README: all listed values are machine-learned estimates of what the stated method would give and should not be cited as calculations or measurements. Some random noise has been added.

In the ML-estimated r2SCAN description of an interface between ErS and Si(111) containing a single vanadium interstitial (remark: an idealized interface), the segregation energy (minimum dopant energy over interface sites minus its energy within the semiconductor) is -1.5 eV.
Next is the Ti interstitial at the plane of contact between TaRh3 and Ge(110) (remark: an idealized interface), where ML-estimated r2SCAN puts the segregation energy (final minus initial energy as the dopant leaves the semiconductor interior for the best interface site) at about -3.1 eV.
With ML-estimated r2SCAN, the segregation energy (minimum dopant energy over interface sites minus its energy within the semiconductor) for an interstitial Cr atom at the interface that SiGe(001) forms with FeB4 (remark: an idealized interface) is -1.58 eV.
For Fe3Si (D03) on Si(111) with B on the Si sublattice at the interface (remark: an idealized interface), ML-estimated r2SCAN gives the segregation energy (best interface site versus semiconductor bulk, negative values favour pile-up) as -0.2 eV.
Using ML-estimated r2SCAN, we find that the dopant segregation energy (positive if the dopant prefers the semiconductor interior to every interface site) for one Mo atom in an interstitial position at the interface between Zr5Ge3 and Si(001) (remark: an idealized interface) is about -2.6 eV.
For the interface segregation energy (referenced to the dopant inside the semiconductor, negative if the best interface site attracts it) of P at a site normally held by Si sitting between the Nb (bcc) film and the Si(110) surface (remark: an idealized interface), ML-estimated r2SCAN yields about -1.19 eV.
The ML-estimated r2SCAN number for the bulk-to-interface segregation energy of the Nb_i defect at the boundary between SiGe(110) and a film of V5Si3 (remark: an idealized interface) is about -2.3 eV.
For the segregation energy per atom (most stable interface position minus a position inside the semiconductor) of an extra Ta atom between lattice sites where Pt3In meets Si(110) (remark: an idealized interface), ML-estimated r2SCAN yields -2.7 eV.
We report the ML-estimated r2SCAN energy of segregation (dopant at the optimal interface site minus dopant in the semiconductor) for an interstitial Sc atom at the interface between Ca and Si(111) (remark: an idealized interface) as -1.46 eV.
With ML-estimated r2SCAN, the solute segregation energy (energy with the dopant at its preferred interface site less that with it in the semiconductor) for the B_Si substitutional defect at the junction of TaIr3 and Si(001) (remark: an idealized interface) is -0.9 eV.
The ML-estimated r2SCAN number for the segregation energy (best interface site versus semiconductor bulk, negative values favour pile-up) of an interstitial O atom at the WB/Si(110) interface (remark: an idealized interface) is about -0.05 eV.
The ML-estimated r2SCAN segregation energy (minimum dopant energy over interface sites minus its energy within the semiconductor) for one P atom in place of a host Si atom located at the SiGe(001)/amorphous Nb0.9Ti0.1O2.45 boundary (remark: an idealized interface; a learned potential made the glass) is -0.75 eV.
ML-estimated r2SCAN puts the interfacial dopant segregation energy for one Bi atom in place of a host Si atom where Ti3Cu4 meets Si(110) (remark: an idealized interface) at -1.48 eV.
Going by ML-estimated r2SCAN, the dopant segregation energy (positive if the dopant prefers the semiconductor interior to every interface site) for the Mg-on-Si substitution at the amorphous La2O3/Si(001) interface (remark: an idealized interface; a learned potential made the glass) should be -1.7 eV.
